Approximate values from a learned model (not calculations):

Task: estimate the ML-HSE06 result for monoclinic C3H8CuN2O4 (P2_1/c, monoclinic).
Answer: high-frequency relative permittivity 2.60

Q: What does ML-r²SCAN+rVV10 with HSE06 band edges give for Im-3m Na (100) on a F-43m GaSb (100) substrate (remark: this method failed a lab check)?
A: The n-SBH is 0.33 eV.

Q: What does ML-r²SCAN+rVV10 with HSE06 band edges give for the Zr-terminated orthorhombic perovskite-structured CaZrO3 (010)/Au (111) interface?
A: The n-SBH is 2.96 eV.

Task: estimate the ML-r2SCAN result for MgFe5CuNi3B (F-43m).
Answer: shear modulus of elasticity 58 GPa

Task: estimate the ML-r²SCAN with HSE06's shift result for ZnSeS glass (atomic ratio Zn:Se:S = 19:7:74) (remark: a learned potential made the glass; this method failed a lab check).
Answer: predicted Tauc gap 2.07 eV

Q: What does ML-HSE06 give for tetragonal SrCoMnN2 (P4_2/mmc, tetragonal)?
A: The predicted energy band gap is 0.00 eV.

Q: What does ML-r2SCAN give for the interchange of one Y atom and one Ge atom in monoclinic yttrium digermanate (C2/m, monoclinic) (charge: 0)?
A: The swap energy ΔE_swap for two nearby atoms is 3.16 eV.

Task: estimate the ML-r²SCAN with HSE06 band edges result for Ni on Y's site in LaY7O12 (C2/c) (remark: further charges may be stable).
Answer: (+1/0) donor level above the valence band 1.19 eV

Q: What does ML-r²SCAN+rVV10 with HSE06 band edges give for a Sb_Se center in tetragonal MgCd2ZnSe4 (I-4, tetragonal) (at the chemical potential limit most favorable to the defect) (remark: further charges may be stable)?
A: The midgap formation energy is 1.45 eV.

Q: What does ML-r2SCAN give for Sm(TcO3)Cl (P-42m)?
A: The high-frequency relative permittivity is 5.23.

Q: What does ML-r²SCAN+D3 give for amorphous Sb9Te91 (remark: a learned potential made the glass)?
A: The formation energy is 0.09 eV per atom.

Task: estimate the ML-r²SCAN with HSE06 band edges result for a N_O center in tetragonal strontium magnesium tungstate (I4/m, tetragonal) (at the chemical potential limit most favorable to the defect) (remark: further charges may be stable).
Answer: midgap formation energy 1.71 eV

Q: What does ML-r2SCAN give for triclinic NiAl24Hf7N32 (P1, triclinic)?
A: The bulk modulus is 203 GPa.

Task: estimate the ML-r2SCAN result for the (211) tetragonal CaMg2Pd2 surface (I4/mmm, tetragonal).
Answer: surface energy γ 0.96 J/m^2

Task: estimate the ML-r²SCAN+rVV10 result for Fm-3m Ni (110) grown on I4/mmm Ba2ZnN2 (001) (remark: this method failed a lab check).
Answer: W_sep 1.81 J/m^2

Q: What does ML-r²SCAN+rVV10 give for the (110) orthorhombic FrInO surface (Cmce, orthorhombic)?
A: The surface energy γ is 0.29 J/m^2.

Task: estimate the ML-r2SCAN result for tetragonal SrScGa (P4/nmm, tetragonal).
Answer: bulk modulus 38.8 GPa

Task: estimate the ML-r²SCAN with HSE06's shift result for amorphous Ge6Sb43Zn51 (remark: a learned potential made the glass; this method failed a lab check).
Answer: predicted Tauc gap 0.69 eV

Q: What does ML-r2SCAN give for Sr2ZnGa7 (P-4m2)?
A: The shear modulus of elasticity is 33.1 GPa.

Task: estimate the ML-PBEsol result for the (100) cubic potassium hexaboride surface (Pm-3m, cubic).
Answer: surface energy γ 1.40 J/m^2

Q: What does ML-HSE06 give for triclinic KLuZrO4 (P1, triclinic)?
A: The high-frequency relative permittivity is 3.44.

Task: estimate the ML-r²SCAN+rVV10 result for monoclinic Li2CdZnP2 (P2_1, monoclinic).
Answer: shear modulus of elasticity 44.6 GPa

Q: What does ML-r2SCAN give for tetragonal Ho2InSe (P4/nmm, tetragonal) (remark: 4f levels left out)?
A: The predicted energy band gap is 0.00 eV.

Q: What does ML-r2SCAN give for an isolated Ni impurity in hexagonal hafnium metal (P6_3/mmc, hexagonal)?
A: The enthalpy of solution from the pure element is 0.69 eV.

Task: estimate the ML-HSE06 result for orthorhombic YMnO2(BO3) (Pnna, orthorhombic).
Answer: high-frequency relative permittivity 4.61

Task: estimate the ML-r²SCAN+D3 result for AsSbS glass (atomic ratio As:Sb:S = 28:63:9) (remark: a learned potential made the glass).
Answer: formation energy 0.00 eV per atom

Task: estimate the ML-r²SCAN+rVV10 with HSE06 band edges result for P6_3/mmc TaS2 (0001) on a Fm-3m MnO (100) substrate (remark: this method failed a lab check).
Answer: n-SBH 2.05 eV

Q: What does ML-r2SCAN give for an isolated Si impurity in fcc indium metal?
A: The enthalpy of solution from the pure element is 1.23 eV.

Q: What does ML-r²SCAN+rVV10 give for SrDyH2ClO4 (R-3m)?
A: The electron effective mass is 0.80 m_e.

Q: What does ML-r²SCAN+rVV10 give for trigonal PbSnSrSe3 (P3m1, trigonal)?
A: The E_form is -1.13 eV per atom.

Q: What does ML-r²SCAN+rVV10 with HSE06 band edges give for Cmc21 SrBi2Ta2O9(100) on P63mc ZnS(0001)A?
A: The barrier height for holes going from SrBi2Ta2O9 to ZnS is -1.44 eV.

Q: What does an ML model of the study of a defect (r²SCAN, against HSE06's band edges, with one trapped carrier's self-interaction removed) give for Cu on Zn's site in Cs2Zn2BeTe4 (Ibam) (remark: further charges may be stable)?
A: The formation energy of the defect with the Fermi level at mid-gap, under growth conditions that favour it is -0.12 eV.